Machine-learning estimates, not calculations

| Compound | Case | Method | Remark | (+/2+) CTL above the VBM [eV] |
|---|---|---|---|---|
| ferroelectric orthorhombic HfO2 | nearest-neighbor O_i–Y_Hf pair | ML-HSE06 | shallow levels aren't counted | 0.52 |